Output of a DFT surrogate for materials that may not exist (not first-principles results):

orthorhombic SnSe [Pnma], (100) surface by ML-DFT-r2SCAN => r2SCAN-calculated sulfur adsorption energy ΔE_S 0.69 eV
Zr3Si2/ZnO(000-1) interface by ML-r2SCAN with HSE06 band edges (remark: this method failed a lab check) => n-SBH 0.13 eV
Nb3Te4(11-20) on a MoSe2(0001) substrate by ML-r2SCAN+rVV10 (remark: this method failed a lab check) => ideal work of separation 0.23 J m-2
Sr0.5Ca0.5TiO3/LaScO3 on a (001) PrScO3 substrate by an ML model of a dielectric-dependent hybrid + SOC (remark: this method failed a lab check) => ΔEv (Sr0.5Ca0.5TiO3 relative to LaScO3) 0.32 eV
tetragonal Na4Ce3CoF16 [I-42m], at 300 kelvin by ML-r2SCAN+U => kL (no isotope scattering) 1.29 W m-1 K-1
tetragonal CePtAl [I4_1md], (101) surface by ML-DFT-r2SCAN => electron work function 2.85 eV
amorphous 43.9Al2O3-40.3HfO2-15.8ZrO2 (mol%) by ML-r2SCAN+rVV10 (remark: a learned potential made the glass) => ΔE_form -3.43 eV atom⁻¹
triclinic C8H8Br2CdN2S2 [P-1], (01-1) surface, from the bulk band edges by ML-DFT-HSE06 => IP 6.54 eV
In0.0625Al0.25Ga0.6875N/Al0.8125Ga0.1875N on a (0001) Al0.1875Ga0.8125N substrate by ML-HSE06 + SOC (remark: this method failed a lab check) => ΔEv (In0.0625Al0.25Ga0.6875N relative to Al0.8125Ga0.1875N) 0.41 eV
orthorhombic Mg2GeS4 [Cmcm], (131) surface by ML-DFT-r2SCAN => IP 6.38 eV
rhombohedral FeVO2 [R-3m], (10-14) surface by ML-DFT-r2SCAN => IP 2.89 eV
monoclinic Ni3(AsO4)2 [P2_1/c], neutral O vacancy (VO), μ_O at the O-rich limit by ML-r2SCAN+U => formation energy E_f 2.59 eV